Estimates, from a fitted model

Columns: ML-estimated modulus of elasticity [GPa]; ML-estimated linear thermal expansion coefficient [ppm/K]; ML-estimated melting point [K]; ML-estimated highest optical phonon frequency [cm-1]
Ti₀.₃₉Ta₀.₅₈V₀.₀₂₇Nb₀.₀₀₃C: 524, 7.2, 3400, 724
CuSb₃: 64, 9.4, 690, 193
Fe₀.₉₇Ni₀.₀₃: 198, 11.9, 1700, 308
NbTa₂: 152, 6.8, 3000, 213
Ce₃Al₂Fe₁₂Ag₆Ge₈: 133, 14.2, 1300, 343
AlAg₀.₃₇Mn₁.₆₃B₂: 249, 12.4, 1600, 829
ZnSn: 51, 22.5, 460, 151
ordered ZrSn₀.₅Si₀.₅: 174, 9.5, 2100, 379
Al4As: 96, 12.7, 960, 379
Yb₆Si₇: 113, 13.2, 1600, 371
Ti₂BiN: 133, 11.8, 1700, 598
Fe₂.₇Cr₀.₃N₁.₀₈: 215, 16.9, 1400, 648
TaTiNbVFeC5: 405, 8.0, 2400, 748
ZrRhAs: 214, 9.5, 2000, 269
Co₀.₂Ta₀.₈C₀.₉₉₄ (space group Fm3̄m, No. 225): 400, 7.2, 2800, 768
Er0.667Yb0.4669Sc0.2001Lu0.667Si2O7: 193, 3.1, 2200, 1084
ZrRhN: 317, 7.7, 2200, 501
Ba₂Gd₂Fe₄O₁₁: 185, 11.2, 1900, 677
Hf0.92Zr0.08TaC2: 502, 7.3, 3900, 680
ZrMnGe₂: 190, 12.9, 1600, 291
GaCo₃N: 239, 11.3, 1400, 564
Cu₃Ru: 164, 12.7, 1300, 256
EuMg₀.₉₅Zn₀.₀₅Si: 84, 14.8, 1400, 313
Sc₂Ti₂O₇: 258, 9.3, 2000, 818